Surrogate-model predictions

Q: What does surrogate HSE06 give for a nearest-neighbor pair of substitutional Sr on the Hf sublattice and P replacing an O atom in monoclinic HfO2?
A: The binding energy associated with P_O(+5) + Sr_Hf(0) → P_O–Sr_Hf(+5) is 3.61 eV.